Estimated by a model fitted to DFT

1. zinc-blende InP (F-43m), Ga on In's site next to Sb on In's site: surrogate HSE06 association energy for (Ga_In-Sb_In) (q = +1) formed from Ga_In (q = 0) + Sb_In (q = +1) (energy released on pairing) 0.04 eV